| compound | symmetry | method | work function [eV] |
|---|---|---|---|
| VGa(100) slab | P2₁/m | ML-r2SCAN | 4.35 |